Estimated by a model fitted to DFT

At the surrogate r2SCAN+rVV10 level, the P6$_3$/mmc titanium(10$\bar{1}$1)/P2/c nickel tungstate (120) interface (remark: this method failed a lab check: work of separation) shows a work of separation of 4.06 J/m². At the surrogate r2SCAN+rVV10 level, the Im$\bar{3}$m lithium(100)/I4/mmm tungsten disilicide (101) interface shows a work of separation of 2.31 J/m². At the surrogate r2SCAN+rVV10 level, the Pnma copper antimony disulfide (001)/I4/mcm rubidium azide (100) interface shows a work of separation of 0.4 J/m². According to surrogate r2SCAN+rVV10, the Pm$\bar{3}$n niobium-tin(110)/Fm$\bar{3}$m vanadium dihydride (110) interface has a work of separation of 4.4 J/m². At the surrogate r2SCAN+rVV10 level, molybdenum(110) in contact with dimolybdenum nitride (100) (remark: this method has passed no lab check, and failed one on pairs that react) shows a work of separation of 4.44 J/m². At the surrogate r2SCAN+rVV10 level, the Fd$\bar{3}$m NdPt$_2$(111)/Fm$\bar{3}$m lead telluride (100) interface (remark: this method failed a lab check: work of separation) shows a work of separation of 1.73 J/m². According to surrogate r2SCAN+rVV10, Pm-3m YbHg(110) on R-3m Ge4As2Te7(0001) (remark: this method failed a lab check: work of separation) has a work of separation of 1.32 J/m². At the surrogate r2SCAN+rVV10 level, Ga(010) on V-ended V3Si(111) (A15 structure) (remark: this method has passed no lab check, and failed one on pairs that react) shows a work of separation of 3.73 J/m². According to surrogate r2SCAN+rVV10, the Pbam Ti$_9$Se$_2$(100)/R$\bar{3}$m RbLuS$_2$(0001) interface (remark: this method failed a lab check: work of separation) has a work of separation of 0.34 J/m². According to surrogate r2SCAN+rVV10, the Pm$\bar{3}$m MgAg(100)/P4/nmm lanthanum oxychloride (001) interface (remark: this method failed a lab check: work of separation) has a work of separation of 0.33 J/m². According to surrogate r2SCAN+rVV10, the P$\bar{3}$m1 dititanium oxide (01$\bar{1}$1)/I$\bar{4}$2d cadmium germanium arsenide (100) interface (remark: this method failed a lab check: work of separation) has a work of separation of 2.34 J/m². At the surrogate r2SCAN+rVV10 level, the R$\bar{3}$m boron subarsenide (0001)/P6$_3$/mmc tungsten diselenide (0001) interface shows a work of separation of 0.55 J/m². According to surrogate r2SCAN+rVV10, I41md TaP(101) on Pnma SrZnO2(001) (remark: this method failed a lab check: work of separation) has a work of separation of 2.6 J/m². At the surrogate r2SCAN+rVV10 level, the Fm$\bar{3}$m tantalum nitride (100)/Pm$\bar{3}$m PrMg(110) interface shows a work of separation of 2.11 J/m². At the surrogate r2SCAN+rVV10 level, the Fm$\bar{3}$m aluminum(100)/Pnma barium bromide (100) interface (remark: this method failed a lab check: work of separation) shows a work of separation of 0.28 J/m². At the surrogate r2SCAN+rVV10 level, the Fd$\bar{3}$m germanium(110)/R$\bar{3}$m NaInSe$_2$(10$\bar{1}$4) interface shows a work of separation of 0.67 J/m². At the surrogate r2SCAN+rVV10 level, the P$\bar{6}$m2 molybdenum phosphide (10$\bar{1}$0)/Pa$\bar{3}$ platinum diphosphide (110) interface (remark: this method failed a lab check: work of separation) shows a work of separation of 1.85 J/m². According to surrogate r2SCAN+rVV10, Pnnm Ti2Se(010) on Pm-3m TmTl(110) has a work of separation of 2.34 J/m². At the surrogate r2SCAN+rVV10 level, the Fm$\bar{3}$m Co$_2$MnGa(100)/Pna2$_1$ bismuth indate (110) interface (remark: this method failed a lab check: work of separation) shows a work of separation of 1.81 J/m². At the surrogate r2SCAN+rVV10 level, the Fm$\bar{3}$m lead(100)/P4$_2$/mnm ruthenium dioxide (110) interface shows a work of separation of 1.39 J/m². At the surrogate r2SCAN+rVV10 level, the P6$_3$/mmc zirconium(0001)/I4/mcm ditantalum silicide (211) interface shows a work of separation of 4.09 J/m². According to surrogate r2SCAN+rVV10, P63/mmc Ti3SiC2(0001) on P6/mmm La10Si8O3(10-10) has a work of separation of 2.72 J/m². At the surrogate r2SCAN+rVV10 level, the Pm$\bar{3}$n Nb$_3$Au(111)/I4/mcm rubidium azide (100) interface (remark: this method failed a lab check: work of separation) shows a work of separation of 1.2 J/m². At the surrogate r2SCAN+rVV10 level, the R3m Sb$_2$TeSe$_2$(0001)/P4$_2$/mnm titanium dioxide (100) interface shows a work of separation of 0.22 J/m². At the surrogate r2SCAN+rVV10 level, lanthanum(001) in contact with lanthanum scandate (010) (remark: this method failed a lab check: a work of adhesion's change between two substrates) shows a work of separation of 2.07 J/m². According to surrogate r2SCAN+rVV10, the R$\bar{3}$m RbDyS$_2$(10$\bar{1}$4)/Cc Cu$_2$SiS$_3$(010) interface has a work of separation of 0.62 J/m². According to surrogate r2SCAN+rVV10, the Fm$\bar{3}$m iridium(111)/P6/mmm SrPd$_5$(11$\bar{2}$1) interface has a work of separation of 3.56 J/m². At the surrogate r2SCAN+rVV10 level, the I4/m Ti$_5$Se$_4$(110)/I$\bar{4}$2d copper indium diselenide (101) interface (remark: this method failed a lab check: work of separation) shows a work of separation of 0.63 J/m². According to surrogate r2SCAN+rVV10, the R32 nickel subsulfide (21$\bar{3}$1)/I4/mcm ditantalum silicide (101) interface has a work of separation of 2.96 J/m². According to surrogate r2SCAN+rVV10, the Fm$\bar{3}$m lithium telluride (110)/P4$_2$/mnm tin dioxide (100) interface has a work of separation of 1.24 J/m². At the surrogate r2SCAN+rVV10 level, the I4/mcm pentatungsten trisilicide (110)/R$\bar{3}$m SrZrN$_2$(10$\bar{1}$4) interface (remark: this method failed a lab check: work of separation) shows a work of separation of 2.05 J/m². According to surrogate r2SCAN+rVV10, the P6$_3$/mmc magnesium(0001)/Fm$\bar{3}$m PtIn$_2$(110) interface has a work of separation of 1.75 J/m².